amorphous SiO2/HfO2 with a mixed-oxide dipole layer (50% Pb, 50% Sr) was studied in ML-r²SCAN (remark: a learned potential made the glass; this method failed a lab check; the HfO2 is largely crystalline), where its change in threshold voltage equals -1.10 V.